## Li4RaP2 (R-3m)
ML-DFT (r2SCAN) results
high-frequency dielectric constant ε∞ (r2SCAN): 7.0

## MgWO4 (I41/a)
ML-DFT (r2SCAN) results
optical dielectric constant: 4.0